Machine-learning estimates, not calculations

We ran ML-DFT-r2SCAN on Nb migration by the interstitial mechanism in SiGe (F-43m) (ordered zinc-blende, charge 0) and found that its migration barrier is 2.05 eV. We ran estimated DFT-HSE06 on the magnesium–carbon complex (Mg_Zr–C_i) in monoclinic ZrO2 (P21/c) and found that its pair binding energy (positive if bound) for EF at midgap is 3.07 eV. When the lanthanum–manganese complex (La_Zn–Mn_Ga) in ZnGaInO4 (P2/m) (ordered alloy) is calculated with ML-DFT-HSE06 (remark: shallow levels aren't counted), the (2+/+) level relative to the valence band maximum is 0.82 eV. When the aluminum–titanium complex (Al_W–Ti_W) in 2H-WS2 is calculated with ML-DFT-HSE06 (remark: shallow levels aren't counted), the (2−/3−) level's depth below the conduction band minimum is 0.62 eV. We ran ML-estimated DFT-HSE06 on the lutetium–silicon complex (Lu_La–Si_La) in A-La2O3 (remark: shallow levels aren't counted) and found that its (2+/+) level's depth below the conduction band minimum is 4.74 eV. We ran surrogate DFT-HSE06 on a vacancy of O next to interstitial Fe in α-quartz SiO2 (P3221) and found that its pair binding energy (positive if bound) for Va_O^{0} + Fe_i^{-} ⇌ (Va_O–Fe_i)^{-} is 1.2 eV. When the iron–sodium complex (Fe_Ga–Na_Ga) in wurtzite GaN is calculated with surrogate DFT-HSE06 (remark: shallow levels aren't counted), the (−/2−) level relative to the valence band maximum is 1.32 eV. When aluminum-vacancy-assisted migration of aluminum-site carbon in AlAs (F-43m) (zinc-blende, q = -2) is calculated with ML-predicted DFT-HSE06, the migration barrier is 2.66 eV. We ran ML-DFT-HSE06 on Mo on B's site next to interstitial H in cubic BAs (F-43m) and found that its pair binding energy (positive if bound) for Mo_B^{+} + H_i^{+} ⇌ (Mo_B–H_i)^{2+} is 1.35 eV. We ran surrogate DFT-HSE06 on the arsenic–tungsten complex (As_Ge–W_Ge) in Ge-I (remark: shallow levels aren't counted) and found that its (+/0) level relative to the valence band maximum is 0.7 eV. We ran ML-predicted DFT-r2SCAN on Cu_i migration in Si2N2O (Cmc21) (orthorhombic, q = -1) and found that its migration barrier is 0.43 eV. We ran ML-predicted DFT-HSE06 on the indium–silicon complex (In_Zn–Si_Zn) in zinc blende ZnSe (F-43m) (remark: shallow levels aren't counted) and found that its (3+/+) level relative to the valence band maximum is 1.59 eV. We ran estimated DFT-HSE06 on the germanium–oxygen complex (Ge_Zr–O_i) in ZrHfO4 (Pc) (ordered alloy) (remark: shallow levels aren't counted) and found that its (0/2−) level relative to the valence band maximum is 2.32 eV. When the carbon–yttrium complex (C_O–Y_Ge) in quartz-type GeO2 is calculated with ML-predicted DFT-HSE06 (remark: shallow levels aren't counted), the (3+/2+) level relative to the valence band maximum is 1.76 eV. We ran surrogate DFT-r2SCAN on Fe migration by the interstitial mechanism in ZnTe (F-43m) (zinc-blende, charge +2) and found that its migration barrier is 0.58 eV. When the nickel–chlorine complex (Ni_Al–Cl_i) in w-AlN is calculated with ML-DFT-HSE06 (remark: shallow levels aren't counted), the (−/2−) level relative to the valence band maximum is 3.99 eV. We ran ML-DFT-HSE06 on the scandium–nitrogen complex (Sc_C–N_i) in cubic diamond (C) (remark: shallow levels aren't counted) and found that its (+/0) level relative to the valence band maximum is 1.22 eV. We ran estimated DFT-HSE06 on Sr on Hf's site next to interstitial Ni in HfO2 (Pca21) and found that its pair binding energy (positive if bound) for EF at the CBM is -0.02 eV. When the carbon–lanthanum complex (C_S–La_Mo) in molybdenite (MoS2) (P63/mmc) is calculated with ML-estimated DFT-HSE06, the pair binding energy (positive if bound) for C_S^{0} + La_Mo^{-} ⇌ (C_S–La_Mo)^{-} is 0.67 eV. When carbon-vacancy-assisted migration of carbon-site iron in SiC (P63mc) (4H, q = +3) is calculated with surrogate DFT-HSE06, the migration barrier is 5.41 eV. We ran ML-predicted DFT-HSE06 on Al on Ce's site next to Sc on Ce's site in ceria (CeO2) (Fm-3m) (remark: shallow levels aren't counted) and found that its (+/0) level relative to the valence band maximum is 0.94 eV. We ran surrogate DFT-HSE06 on the tantalum–copper complex (Ta_Zn–Cu_i) in wurtzite ZnO (P63mc) and found that its pair binding energy (positive if bound) for Ta_Zn^{3+} + Cu_i^{+} ⇌ (Ta_Zn–Cu_i)^{4+} is -1.26 eV. We ran ML-DFT-HSE06 on the bismuth–scandium complex (Bi_Si–Sc_Si) in c-Si (remark: shallow levels aren't counted) and found that its (+/0) level relative to the valence band maximum is 0.02 eV. We ran ML-estimated DFT-r2SCAN on P migration by the interstitial mechanism in BeO (P63mc) (wurtzite, charge -1) and found that its migration barrier is 1.59 eV.